A fitted model's guesses for known or invented materials (not first-principles results)

cubic LiCl(100)/trigonal TiS2(0001) stack
functional: ML-r2SCAN+rVV10
shortest interatomic distance across the interface: 3.13 angstrom

trigonal Sb2Te(0001)/trigonal HfSe2(0001) stack
functional: ML-r2SCAN+rVV10
shortest interatomic distance across the interface: 3.51 angstrom

fcc Pt(110)/hexagonal Ta2AlC(0001) stack
functional: ML-r2SCAN+rVV10
shortest interatomic distance across the interface: 2.51 angstrom

M-LiTa3O8(110)/hexagonal GaN(11-20) stack
functional: ML-r2SCAN+rVV10
shortest interatomic distance across the interface: 1.90 angstrom

rhombohedral Ba2PCl(01-12)/tetragonal InGaSb2(100) [zincblende (110)] stack
functional: ML-r2SCAN+rVV10
shortest interatomic distance across the interface: 2.48 angstrom

tetragonal SmSF(001)/α-SrTa2O6(100) stack, lattice match 2
functional: ML-r2SCAN+rVV10
shortest interatomic distance across the interface: 2.33 angstrom

rhombohedral Ga7Te10(01-12)/tetragonal CuBSe2(103) stack
functional: ML-r2SCAN+rVV10
shortest interatomic distance across the interface: 2.25 angstrom

Pbcn Rh2S3(001) on Cmc21 BaMgF4(010)
functional: ML-r2SCAN+rVV10
shortest interatomic distance across the interface: 2.64 angstrom

antifluorite Mg2Si(111)/rhombohedral CrCl3(0001) stack
functional: ML-r2SCAN+rVV10
shortest interatomic distance across the interface: 2.59 angstrom

tetragonal TiAl(001)/rhombohedral Sb2TeSe2(0001) stack, lattice match 2
functional: ML-r2SCAN+rVV10
shortest interatomic distance across the interface: 2.63 angstrom

fcc Pd(110)/wurtzite-derived Mg2PN3(100) stack, lattice match 2
functional: ML-r2SCAN+rVV10
shortest interatomic distance across the interface: 2.11 angstrom

cubic PtAl(100)/rhombohedral NaInS2(10-14) stack
functional: ML-r2SCAN+rVV10
shortest interatomic distance across the interface: 2.39 angstrom